Estimated by a model fitted to DFT

1. yttrium hexaboride (111) [Pm-3m]/molybdenum disilicide (110) [I4/mmm] interface: estimated r²SCAN+rVV10 separation work 2.44 J/m^2
2. niobium tetratelluride (110) [P4/mcc]/Cu15Si4(110) [I-43d] interface: estimated r²SCAN+rVV10 separation work 1.36 J/m^2